Rough figures, taken from calculations and perturbed at random

[approximate HSE06] beta-Ga2O3 (C2/m), F on the O site next to substitutional Hf on the Ga sublattice: pair binding energy (F_O(+1) + Hf_Ga(+1) → F_O–Hf_Ga(+2)) = -0.88 eV
[approximate HSE06] 4H-SiC, first-neighbour pair formed by a single Cl atom replacing C and C occupying one Si site (remark: C_Si–Cl_C can rearrange into a lower defect): energy lowering upon pairing, C_Si(0) + Cl_C(+3) → C_Si–Cl_C(+3) = 1.32 eV
[approximate HSE06] rutile SnO2, Nb on Sn's site next to Sb on Sn's site: binding energy (positive if they attract) (Nb_Sn(+1) + Sb_Sn(+1) + e⁻ → Nb_Sn–Sb_Sn(+1)) = -0.68 eV
[approximate HSE06] zinc-blende GaAs, Cu on the Ga site paired with substitutional In on the Ga sublattice: pair binding energy for a Fermi level at the valence band's top = -0.24 eV